Fr3ZnGa2I7Br2 [P-1, No. 2] / ML-r2SCAN+rVV10 shifted to the HSE06 gap / nc(589 nm) 2.06
Y5Nb3Zn5Ni5Au2 [P42mc] / ML-DFT (r2SCAN) / Curie–Weiss θ 54 K
TlPu(SeO4)2 [C2/m, No. 12] / ML-hybrid DFT (HSE06) / predicted min. direct gap 3.43 eV
Zr6VSc2 [P-62m, No. 189] / ML-DFT (r2SCAN) / d ln M/d ln V 3.07